According to ML-r2SCAN, Hf15AgGe16 (space group Cm) has a DOS at the Fermi level of 0.31 per eV per atom.
At the ML-r²SCAN, against HSE06's band edges level, Zn_Al in orthorhombic InAlN2 (space group Pmc21) shows a deepest defect energy level (above the VBM or below the CBM, whichever is closer) of 0.6 eV.
At the ML-r2SCAN level, RbBe2(BO3)F2 (space group R32) shows a conduction-band density-of-states effective mass of 0.5 m₀.
At the ML-r²SCAN+U level, monoclinic V2SiO6 (space group C2) shows an energy span of the magnon dispersion of 59 meV.